Estimated by a model fitted to DFT

| Formula | Functional | Remark | Result |
|---|---|---|---|
| PbClF(001) covered by LaYO<sub>3</sub>(100) | surrogate r2SCAN+rVV10 | - | ideal work of separation (W<sub>sep</sub>) 0.65 J m-2 |
| NaHoS<sub>2</sub>(0001) covered by GaP(111)B | surrogate r2SCAN+rVV10 | - | ideal work of separation (W<sub>sep</sub>) 0.87 J m-2 |
| RuSi(100) covered by Rh(111) | surrogate r2SCAN+rVV10 | this method failed a lab check: work of separation | ideal work of separation (W<sub>sep</sub>) 4.49 J m-2 |
| Fm-3m Pd(100) on P63/mmc Mg(0001) | surrogate r2SCAN+rVV10 | - | ideal work of separation (W<sub>sep</sub>) 3.9 J m-2 |
| hexagonal CdSe(0001)A covered by YCu<sub>5</sub>(0001) | surrogate r2SCAN+rVV10 | this method failed a lab check: work of separation | ideal work of separation (W<sub>sep</sub>) 1.59 J m-2 |
| TmTl(111) covered by TbMg(111) | surrogate r2SCAN+rVV10 | - | ideal work of separation (W<sub>sep</sub>) 2.92 J m-2 |
| SrMoO<sub>4</sub>(101) covered by Re(10-11) | surrogate r2SCAN+rVV10 | this method failed a lab check: work of separation | ideal work of separation (W<sub>sep</sub>) 0.88 J m-2 |
| V<sub>2</sub>AlC(0001) covered by Ru<sub>5</sub>Si<sub>3</sub>(010) | surrogate r2SCAN+rVV10 | - | ideal work of separation (W<sub>sep</sub>) 5.46 J m-2 |
| ThN(100) covered by SrPd<sub>2</sub>(111) | surrogate r2SCAN+rVV10 | - | ideal work of separation (W<sub>sep</sub>) 1.57 J m-2 |
| Pt<sub>3</sub>Ge<sub>2</sub>(101) covered by YbHg(100) | surrogate r2SCAN+rVV10 | - | ideal work of separation (W<sub>sep</sub>) 3.05 J m-2 |
| Ti(0001) on top of BaO-ended BaTiO<sub>3</sub>(001) (cubic perovskite structure) | surrogate r2SCAN+rVV10 | this method failed a lab check: a work of adhesion's change between two substrates | separation work 1.4 J m-2 |
| SrS(100) covered by Cd(0001) | surrogate r2SCAN+rVV10 | this method failed a lab check: work of separation | ideal work of separation (W<sub>sep</sub>) 0.54 J m-2 |
| MgAs<sub>4</sub>(100) covered by Fe<sub>4</sub>N(100) | surrogate r2SCAN+rVV10 | this method failed a lab check: work of separation | ideal work of separation (W<sub>sep</sub>) 2.57 J m-2 |
| LaMg<sub>2</sub>(100) covered by YPd<sub>3</sub>(100) | surrogate r2SCAN+rVV10 | - | ideal work of separation (W<sub>sep</sub>) 3.18 J m-2 |
| LaTe(100) covered by ScAl<sub>3</sub>(100) | surrogate r2SCAN+rVV10 | - | ideal work of separation (W<sub>sep</sub>) 1.26 J m-2 |
| Fm-3m SnTe(100) on Fm-3m LiCl(100) | surrogate r2SCAN+rVV10 | - | ideal work of separation (W<sub>sep</sub>) 0.24 J m-2 |
| RuSb<sub>2</sub>(010) covered by Mo<sub>2</sub>C(111) | surrogate r2SCAN+rVV10 | this method failed a lab check: work of separation | ideal work of separation (W<sub>sep</sub>) 2.86 J m-2 |
| P63/mmc Ru(10-11) on Fm-3m Pd(111) | surrogate r2SCAN+rVV10 | - | ideal work of separation (W<sub>sep</sub>) 4.91 J m-2 |
| Au(110) covered by Co<sub>2</sub>AlSi<sub>2</sub>(11-20) | surrogate r2SCAN+rVV10 | - | ideal work of separation (W<sub>sep</sub>) 2.61 J m-2 |
| Fm-3m GdSb(100) on P-31c Ti6O(10-10) | surrogate r2SCAN+rVV10 | - | ideal work of separation (W<sub>sep</sub>) 2.8 J m-2 |
| PbS(110) covered by Ti<sub>2</sub>AlC(0001) | surrogate r2SCAN+rVV10 | this method failed a lab check: work of separation | ideal work of separation (W<sub>sep</sub>) 2.85 J m-2 |
| Ti<sub>5</sub>Se<sub>4</sub>(100) covered by NiMnSb(110) | surrogate r2SCAN+rVV10 | - | ideal work of separation (W<sub>sep</sub>) 1.01 J m-2 |
| AgYTe<sub>2</sub>(101) covered by BAsO<sub>4</sub>(100) | surrogate r2SCAN+rVV10 | - | ideal work of separation (W<sub>sep</sub>) 0.88 J m-2 |
| CrSb(0001) covered by MoGe<sub>2</sub>(100) | surrogate r2SCAN+rVV10 | - | ideal work of separation (W<sub>sep</sub>) 2.68 J m-2 |
| Fm-3m ThSe(100) on Fm-3m CsF(100) | surrogate r2SCAN+rVV10 | this method failed a lab check: work of separation | ideal work of separation (W<sub>sep</sub>) 0.72 J m-2 |
| BeSiN<sub>2</sub>(010) covered by CuAl<sub>2</sub>(101) | surrogate r2SCAN+rVV10 | this method failed a lab check: work of separation | ideal work of separation (W<sub>sep</sub>) 2.17 J m-2 |
| Fm-3m CaS(100) on Pnnm FeP2(101) | surrogate r2SCAN+rVV10 | - | ideal work of separation (W<sub>sep</sub>) 0.86 J m-2 |
| AgIn<sub>5</sub>Se<sub>8</sub>(001) covered by NaCl(100) | surrogate r2SCAN+rVV10 | - | ideal work of separation (W<sub>sep</sub>) 0.31 J m-2 |
| In(001) covered by ScNi<sub>2</sub>(110) | surrogate r2SCAN+rVV10 | - | ideal work of separation (W<sub>sep</sub>) 2.87 J m-2 |
| P63/mmc Zr2InN(0001) on P42/mnm IrO2(100) | surrogate r2SCAN+rVV10 | - | ideal work of separation (W<sub>sep</sub>) 6.16 J m-2 |
| LuMg(110) covered by Zr<sub>5</sub>Te<sub>4</sub>(110) | surrogate r2SCAN+rVV10 | - | ideal work of separation (W<sub>sep</sub>) 1.59 J m-2 |
| I4/mmm Gd2BiO2(001) on Cmcm ScSi(111) | surrogate r2SCAN+rVV10 | - | ideal work of separation (W<sub>sep</sub>) 1.78 J m-2 |